Surrogate-model predictions

compound & method & remark & work of separation W$_{sep}$ [J/m2] \\
\hline
hexagonal WC(11$\bar{2}$0) grown on tetragonal BiOI(001) & ML-r2SCAN+rVV10 & this method failed a lab check: work of separation & 0.7 \\
tetragonal V$_{8}$N(100) grown on cubic SrTiO$_{3}$(100) & ML-r2SCAN+rVV10 & this method failed a lab check: work of separation & 2.9 \\
CuZn(110)–MoC(10$\bar{1}$0) (tungsten carbide type) interface & ML-r2SCAN+rVV10 & this method has passed no lab check, and failed one on pairs that react & 3.2 \\
hexagonal Pt$_{2}$B(0001) grown on cubic Li$_{2}$S(111) & ML-r2SCAN+rVV10 & this method failed a lab check: work of separation & 1.2 \\